Machine-learning estimates, not calculations

m-ZrO2, complex of a Ga dopant on a Zr site and a Zr vacancy (Ga_Zr–V_Zr) | ML-predicted HSE06 (remark: shallow levels aren't counted) | (-1/-3) thermodynamic transition level below the conduction band edge 3.13 eV
wurtzite GaN (P63mc, No. 186), complex of an As dopant on a N site and Na at an interstitial site (As_N–Na_i) | ML-estimated HSE06 (remark: shallow levels aren't counted) | (+2/+1) thermodynamic transition level above the valence band edge 0.02 eV
diamond-cubic Ge, complex of a W substitutional and Cu at an interstitial site (W_Ge–Cu_i) | surrogate HSE06 (remark: shallow levels aren't counted) | (+2/+1) thermodynamic transition level above the valence band edge 0.11 eV
β-Si3N4 (P63/m), Ca on Si's site next to interstitial vanadium (V, which isn't a vacancy) | ML-HSE06 | complex binding energy (Fermi energy at the conduction band edge, positive if bound) -0.45 eV